Machine-learning estimates (not simulated directly).

## Mo host with Ir solute at T = 600 K
ML-DFT-r2SCAN results
free energy of segregation to grain boundaries: -1.28 eV

## ZrO₂–Ta₃Mn interface
ML-DFT-r2SCAN results
remark: a learned potential made the glass; this method failed a lab check
effective work function: 3.95 eV

## amorphous Ge30Sb20Te34Se16
ML-DFT-r2SCAN results
remark: a learned potential made the glass
static dielectric constant: 34.2

## TlBi15O8F32 [P1]
ML-DFT-HSE06 results
estimated band gap: 4.27 eV

## Ag₃Ge(010) surface [Pmmn, #59]
ML-DFT-PBEsol results
work function: 4.46 eV

## BiB₂O₄Br(110) surface [P-1, #2]
ML-r2SCAN+U results
surface energy: 0.32 J/m2

## tin carbide [F-43m, #216], temperature: 300
ML-DFT-r2SCAN results
mean lattice thermal conductivity with one isotope of each element at 300 K by the Boltzmann equation in r2SCAN: 196 W/(m K)

## UNpO₄ [R-3m, #166]
ML-DFT-HSE06 results
estimated band gap: 1.42 eV

## Zr₃InN [Cmcm, #63]
an ML model of the bands' velocities (r2SCAN, with PBEsol's spin-orbit correction) results
plasma energy in r2SCAN: 3.52 eV

## GaAsSb (Sb fraction 0.4375)–AlAsP (P fraction 0.25) heterointerface on In₀.₁₂₅Al₀.₈₇₅As(001)
ML-HSE06 + spin-orbit coupling results
remark: this method failed a lab check
hole barrier from the first layer into the second: 1.15 eV

## La₀.₅Bi₀.₅InO₃–KNbO₃ heterointerface on AgTaO₃(001)
an ML model of a dielectric-dependent hybrid + spin-orbit coupling results
remark: this method failed a lab check
electron barrier from the first layer into the second: -1.90 eV

## LiAc(SO4)2 [P-3m1]
ML-DFT-r2SCAN results
shear modulus: 24.5 GPa

## Sc₂GaP [Cmcm, #63]
ML-r2SCAN+rVV10 results
plasma frequency: 3.08 eV

## Y₃Tl₂Ga₃O₁₂(110) surface [Ia-3d, #230]
ML-BEEF-vdW, on RPBE's structures results
adsorption energy of CO by BEEF-vdW: -0.85 eV

## bilayer Ta3S4
ML-r2SCAN+rVV10 results
remark: this method failed a lab check
work of separation: 0.401 J/m²

## Zn₃AlAsSe₃ [C222₁, #20]
ML-DFT-HSE06 results
estimated band gap: 2.33 eV